- In3Ga27Sn2O48 (P1): ML-r2SCAN hole mass 6.6 m0